ML estimates.

| Compound | Symmetry | Method | Result |
|---|---|---|---|
| Ti₄VIn₅ | I4/m | ML-r²SCAN | absolute value of the spin polarization at EF 0.0 % |
| Ba3TiTa4O15 | Pc | ML-r²SCAN | atomization energy per atom with SOC 6.95 eV atom⁻¹ |
| Ca₃Si₂Au₄ | P6̄m2 | ML-r²SCAN | CIELAB lightness L* 78.6 |
| Cu₃Zr₇ | Immm | ML-r²SCAN | minimum unscreened plasma frequency 2.26 eV |